Rough figures, taken from calculations and perturbed at random

According to approximate HSE, Ga on Si's site next to interstitial Li in alpha-quartz SiO2 (space group P3221) (remark: Ga_Si–Li_i can rearrange into a lower defect) has an E(+/0) - E_VBM of 0.6 eV. According to approximate HSE, the (Hᵢ + Oᵢ) complex in hafnium oxide (HfO₂) (space group Pca2₁, No. 29) has an E(+/−) - E_VBM of 1.58 eV. According to approximate HSE, the (Hf(Al) + Si(Al)) complex in sapphire (alumina) (remark: Hf_Al–Si_Al(-4) can rearrange into a lower defect; some electrons of Hf_Al–Si_Al(-4) may be the host's own) has an E(2−/4−) - E_VBM of 7.36 eV.